Surrogate-model predictions

We ran ML-predicted r2SCAN+rVV10 on Cmcm ZrSi2(021) on Pm-3m HfIr3(110) and found that its interfacial work of separation is 5.29 J/m².
We ran ML-predicted r2SCAN+rVV10 on Zr(0001) (P6_3/mmc) deposited on CoGe(100) (C2/m) and found that its interfacial work of separation is 4.34 J/m².
When Bi(01-12) (R-3m) deposited on YMg(111) (Pm-3m) is calculated with ML-predicted r2SCAN+rVV10, the interfacial work of separation is 2.2 J/m².
We ran ML-predicted r2SCAN+rVV10 on Nb4AlC3(0001) (P6_3/mmc) deposited on Ta5B6(010) (Cmmm) and found that its interfacial work of separation is 5.98 J/m².
We ran ML-predicted r2SCAN+rVV10 on P4/mbm Hf3Ge2(111) on Pm-3m CoAl(100) and found that its interfacial work of separation is 5.07 J/m².
We ran ML-predicted r2SCAN+rVV10 on YbIn(110) (Pm-3m) deposited on Rh(111) (Fm-3m) and found that its interfacial work of separation is 3.52 J/m².
We ran ML-predicted r2SCAN+rVV10 on CoGa3(111) (P4_2/mnm) deposited on WSi2(101) (I4/mmm) and found that its interfacial work of separation is 2.57 J/m².
When MoSi2(001) (I4/mmm) deposited on HgIn(10-14) (R-3m) is calculated with ML-predicted r2SCAN+rVV10, the interfacial work of separation is 1.49 J/m².
When LaYO3(100) (Pnma) deposited on Zn2SnO4(010) (Imma) [spinel (110)] is calculated with ML-predicted r2SCAN+rVV10, the interfacial work of separation is 2.04 J/m².
We ran ML-predicted r2SCAN+rVV10 on Pd7Se4(100) (P2_12_12) deposited on TiO2(112) (I4_1/amd) (remark: this method failed a lab check: work of separation) and found that its interfacial work of separation is 0.74 J/m².
When SnF3(111) (Fm-3m) deposited on Cu2ZnSiTe4(103) (I-42m) is calculated with ML-predicted r2SCAN+rVV10, the interfacial work of separation is 0.44 J/m².
When the interface between Re(0001) and fluorite-type NiSi2(111) is calculated with ML-predicted r2SCAN+rVV10 (remark: this method has passed no lab check, and failed one on pairs that react), the interfacial work of separation is 3.98 J/m².
When TiSi2(010) (Cmcm) deposited on InAs(110) (F-43m) is calculated with ML-predicted r2SCAN+rVV10 (remark: this method failed a lab check: work of separation), the interfacial work of separation is 1.58 J/m².
We ran ML-predicted r2SCAN+rVV10 on SrSn(111) (Cmcm) deposited on Ca3SiO(100) (Pnma) (remark: this method failed a lab check: work of separation) and found that its interfacial work of separation is 0.86 J/m².
When Ti6Ge5(011) (Ibam) deposited on PbI2(0001) (P6_3mc) [4H polytype] is calculated with ML-predicted r2SCAN+rVV10 (remark: this method failed a lab check: work of separation), the interfacial work of separation is 1.01 J/m².
When GdSb(100) (Fm-3m) deposited on Cu2ZnSiS4(010) (Pmn2_1) is calculated with ML-predicted r2SCAN+rVV10 (remark: this method failed a lab check: work of separation), the interfacial work of separation is 0.86 J/m².
When TaN(100) (Fm-3m) deposited on LaPd3(100) (Pm-3m) is calculated with ML-predicted r2SCAN+rVV10, the interfacial work of separation is 2.67 J/m².
We ran ML-predicted r2SCAN+rVV10 on CuBS2(101) (I-42d) deposited on Lu2O3(110) (Ia-3) and found that its interfacial work of separation is 1.32 J/m².
When P-3m1 Co2AlSi2(11-20) on F-43m CuCl(110) is calculated with ML-predicted r2SCAN+rVV10 (remark: this method failed a lab check: work of separation), the interfacial work of separation is 1.11 J/m².
We ran ML-predicted r2SCAN+rVV10 on Cmcm TiSi2(021) on Fm-3m RaF2(111) (remark: this method failed a lab check: work of separation) and found that its interfacial work of separation is 1.03 J/m².
We ran ML-predicted r2SCAN+rVV10 on AlTi4N3(0001) (P6_3/mmc) deposited on GdAlO3(001) (Pnma) (remark: this method failed a lab check: work of separation) and found that its interfacial work of separation is 2.37 J/m².
We ran ML-predicted r2SCAN+rVV10 on Li(100) (Im-3m) deposited on BaMoO4(112) (I4_1/a) (remark: this method failed a lab check: work of separation) and found that its interfacial work of separation is 1.16 J/m².
We ran ML-predicted r2SCAN+rVV10 on VRh3(110) (Pm-3m) deposited on Sr(10-10) (P6_3/mmc) and found that its interfacial work of separation is 2.87 J/m².
When SrBi2Ta2O9(100) (Cmc2_1) deposited on GaP(100) (F-43m) is calculated with ML-predicted r2SCAN+rVV10, the interfacial work of separation is 1.84 J/m².